# Values estimated by a neural network for known or invented materials

Q: What does ML-HSE06 give for the (100) surface of NaYI4 (P21/c) (from the bulk band edges)?
A: The E_vac − E_VBM is 7.09 eV.